Machine-learning estimates for materials that may not exist:

* Ba₆FeGe₂Se₁₁S (No. 2): ML-DFT (r2SCAN) average electron effective mass 6.8 m₀
* RbYMo₂O₈ (No. 15): ML-DFT (r2SCAN) average electron effective mass 4.0 m₀
* NaAsGe2O6 (C2/c): ML-DFT (r2SCAN) average electron effective mass 1.03 m₀
* Na₂BiAsSe₄ (No. 115): ML-r2SCAN+rVV10 average electron effective mass 0.215 m₀